A fitted model's guesses for materials that may not exist (not simulated directly).

monolayer PtTe2 on NbS2 by ML-r²SCAN+rVV10 => unrelaxed work of separation 0.4 J/m²
KZr$_{2}$O$_{2}$N (space group P$\bar{3}$m1, no. 164) by ML-r2SCAN meta-GGA => mean linear thermal expansion at 300 K 10 ppm/K
Pt(001) on rock salt-type NbN(001) by ML-r²SCAN+rVV10 (remark: this method failed a lab check) => work of separation 3.5 J/m²
Nb$_{2}$Ga$_{6}$BiPb$_{3}$Au$_{8}$ (space group P$\bar{6}$m2, no. 187) by ML-HSE06 hybrid DFT => predicted band gap 0.0 eV
Ni(111) on MnP-type NiSi(011) by ML-r²SCAN+rVV10 (remark: this method failed a lab check) => work of separation 3.8 J/m²
Na$_{2}$PtCuSn$_{2}$ (001) (space group P2$_{1}$/c, no. 14) by ML-RPBE => adsorption energy of H by RPBE 0.0 eV
SrCuSbTe$_{3}$ (space group P2$_{1}$/m, no. 11) by ML-HSE06 hybrid DFT => electronic permittivity 12
Zr3Pt8Cu (space group R3m), (10-11) surface by ML-r2SCAN meta-GGA => surface energy 1.8 J/m2
Ir(001) on W-terminated CuAl2-type W$_{2}$B(001) by ML-r²SCAN+rVV10 (remark: this method failed a lab check) => work of separation 6.6 J/m²
C14H9BrN4O (space group C2/m) by ML-r2SCAN meta-GGA => static dielectric constant 4.3
MgSe/In$_{0.625}$Ga$_{0.375}$As$_{0.75}$P$_{0.25}$ interface, (001) orientation, at the in-plane lattice constant of In$_{0.5}$Al$_{0.5}$As by ML-HSE06 + SOC (remark: this method failed a lab check) => hole barrier from the first layer into the second -1.8 eV
La$_{4}$As$_{2}$TeS (space group Imma, no. 74) by ML-r²SCAN+rVV10 => plasma frequency 3.5 eV
Cs$_{2}$PbCdBr$_{3}$Cl$_{3}$ (space group R3, no. 146) by ML-r2SCAN meta-GGA => formation energy -1.6 eV/atom
AlN(11$\bar{2}$0) with a TiAl$_{3}$(101) overlayer by ML-r²SCAN+rVV10 with HSE06 band edges (remark: this method failed a lab check) => electron barrier 2.4 eV
CoF2 (space group Fm-3m) by ML-r²SCAN+U (remark: without LO-TO splitting) => highest zone-center phonon 373 cm-1
Be4Se3S (space group P63mc), F on Se's site by an ML model of the study of a defect (r²SCAN, against HSE06's band edges, with one trapped carrier's self-interaction removed) (remark: further charges may be stable) => defect's formation energy in mid-gap, under the growth that favours it 1.9 eV